Crystal; Symmetry; Case; Functional; Remark; Result
Ba3Sc2MoO9; P-3m1; -; ML-r²SCAN; without LO-TO splitting; highest Γ-point phonon frequency 804 cm-1
amorphous Fe90P10 oxynitride with 62% N; -; -; ML-r2SCAN+rVV10; a learned potential made the glass; per-atom formation energy -0.75 eV/atom
ZnO/In0.0625Al0.875Ga0.0625N interface on a (10−10) ZnO substrate; -; -; ML-HSE06 + SOC; this method failed a lab check; conduction band lineup (In0.0625Al0.875Ga0.0625N measured from ZnO) 1.10 eV
Ga1 Mn3 O6; Ia-3, cubic; -; ML-r2SCAN+U; -; CBM effective mass 2.35 mₑ
C10H20CdN10O10; P-1, triclinic; -; ML-HSE; -; optical permittivity ε_opt 2.62
Hf4 N5 U1; I4/m, tetragonal; -; ML-r²SCAN; -; predicted bandgap energy 0.00 eV
Al1 Mg1 S1 Sb1; R3m, rhombohedral; missing Al atom, under the most favorable growth conditions for the defect; ML-r2SCAN+rVV10 with HSE06 band edges; further charges may be stable; formation energy ΔE_f with the Fermi level at the center of the bandgap 2.74 eV
Cu1 Ir1 La1 Zn1; R3m, rhombohedral; -; ML-r²SCAN; -; enthalpy of formation -0.45 eV/atom
TiGa3/AlN(000-1) stack; -; -; ML-r2SCAN with HSE06 band edges; this method failed a lab check; electron Schottky barrier 2.03 eV
glassy Ga–Ge–Si–Te (11 at.% Ga, 22 at.% Ge, 17 at.% Si and 50 at.% Te); -; -; ML-r²SCAN; a learned potential made the glass; low-frequency dielectric constant 17.5
Ir1 Sn3 Sr1; Imma, orthorhombic; -; ML-r2SCAN+rVV10; -; B_0 76 GPa
GdSi2/SiGe(001) stack; -; -; ML-r²SCAN; -; interface energy 0.49 J m⁻²
Ga14 Se7 Te25 Y2 Zn8; Cm, monoclinic; -; ML-r2SCAN and r2SCAN+rVV10; -; optical permittivity ε_opt 8.4
Ba0.5Ca0.5HfO3/SrSnO3 interface on a (001) CaZrO3 substrate; -; -; an ML model of a dielectric-dependent hybrid + SOC; this method failed a lab check; conduction band lineup (SrSnO3 measured from Ba0.5Ca0.5HfO3) -1.86 eV
O4 Pb1 Tl2; Fd-3m, cubic; -; ML-r²SCAN; without LO-TO splitting; highest Γ-point phonon frequency 535 cm-1
Ta(110) on Y2SiO5(001) (X2 oxyorthosilicate structure); -; -; ML-r2SCAN+rVV10 with HSE06 band edges; -; electron Schottky barrier 2.47 eV
(121)-oriented Sc3 Sn1 surface; Pmmn, orthorhombic; -; ML-r²SCAN; -; work function Φ 3.64 eV
MgBGeO2; I4mm; -; ML-r²SCAN; -; predicted bandgap energy 0.00 eV
C3H9N3O3; P-1, triclinic; -; ML-r2SCAN+rVV10; -; CBM effective mass 3.9 mₑ
(10-10)-oriented Be1 Cs1 P1 surface; P6_3/mmc, hexagonal; -; ML-r²SCAN; -; surface energy per unit area 0.33 J m⁻²
trigonal Ce2N2Se(01-11)/tetragonal SnO2(100); -; -; ML-r2SCAN+rVV10 with HSE06 band edges; -; valence band lineup (Ce2N2Se measured from SnO2) 2.62 eV
Be2Sn2AsP3; Pc; -; ML-r²SCAN; -; B_0 77 GPa
La2CeYTi2O10; Pm; -; ML-HSE; -; predicted bandgap energy 2.28 eV
Al3W on amorphous Al2O3 with 4.5 O/nm² between them; -; -; ML-r²SCAN; "a learned potential made the glass; this method failed a lab check"; effective workfunction Φ_eff 3.76 eV
In0.0625Al0.9375As0.6875Sb0.3125/InP interface on a (001) InP substrate; -; -; ML-HSE06 + SOC; this method failed a lab check; conduction band lineup (InP measured from In0.0625Al0.9375As0.6875Sb0.3125) -0.56 eV
Mo6 O1; P-31c, trigonal; O vacancy hopping, path: the easiest; ML-r2SCAN on a learned potential's paths; -; diffusion energy barrier 2.23 eV
Sb5 V4 Y2 Zn5; Pm, monoclinic; -; ML-r²SCAN; -; B_0 78 GPa
Ag1 I3 Li2; Cmc2_1, orthorhombic; substitutional Te on the I site; an ML model of the study of a defect (r2SCAN+rVV10, against HSE06's band edges, with one trapped carrier's self-interaction removed); further charges may be stable; defect formation energy at mid-gap under the most favorable growth conditions 0.89 eV
β-(Al0.625Ga0.375)2O3/β-(Al0.25Ga0.75)2O3 interface on a (−201) β-Ga2O3 substrate; -; -; an ML model of a dielectric-dependent hybrid + SOC; this method failed a lab check; conduction band lineup (β-Al0.5Ga1.5O3 measured from β-Al1.25Ga0.75O3) -0.70 eV
hexagonal TiB2(10-12)/tetragonal InGaSb2(112) [zincblende (110)] interface; -; -; ML-r2SCAN+rVV10 with HSE06 band edges; this method failed a lab check; electron Schottky barrier 0.02 eV
cubic AlSb(110)/tetragonal CdZnTe2(100) [zincblende (110)]; -; -; ML-r2SCAN+rVV10 with HSE06 band edges; -; valence band lineup (AlSb measured from CdZnTe2) 0.38 eV
monolayer PtSe2 contacted by Ni(111); -; -; ML-r2SCAN+rVV10 with HSE06 band edges; this method failed a lab check; electron Schottky barrier 1.12 eV